Estimated by a model fitted to DFT

interface between potassium(110) and sodium fluoride (110) (rock salt type)
functional: ML-r2SCAN+rVV10
remark: this method failed a lab check: a work of adhesion's change between two substrates
work of separation: 0.44 J/m²

Pm-3m Ni3Ge(100) on P6/mmm BaAg5(11-21)
functional: ML-r2SCAN+rVV10
work of separation: 2.77 J/m²